These calculated values have been blurred a little, so none is exact

## wurtzite GaN, Be-for-Ga substitution next to an As-for-N substitution (Be_Ga–As_N)
approximate hybrid DFT (HSE06) results
remark: As_N–Be_Ga can rearrange into a lower defect
binding energy for (As_N-Be_Ga) (q = +1) formed from As_N (q = +1) + Be_Ga (q = 0) (> 0 is attractive): 1.88 eV

## In2O3 (Ia-3), Br migration by the interstitial mechanism, bixbyite, charge +1
approximate DFT (r2SCAN) results
3D migration barrier: 1.46 eV

## 4H-SiC (#186), vanadium-for-Si substitution next to a Cl-for-C substitution
approximate hybrid DFT (HSE06) results
binding energy for neutral pair from neutral constituents (> 0 is attractive): 2.22 eV

## α-Al2O3 (R-3c), N on O's site next to interstitial H
approximate hybrid DFT (HSE06) results
binding energy for Fermi energy at the conduction band edge (> 0 is attractive): -0.85 eV

## β-Ga2O3 (C2/m), C on O's site next to interstitial Li
approximate hybrid DFT (HSE06) results
binding energy for neutral pair from neutral constituents (> 0 is attractive): 0.89 eV

## monoclinic HfO2 (P21/c), vacancy of O next to interstitial H
approximate hybrid DFT (HSE06) results
binding energy for (V_O-H_i) (q = -2) formed from V_O (q = -1) + H_i (q = -1) (> 0 is attractive): 0.57 eV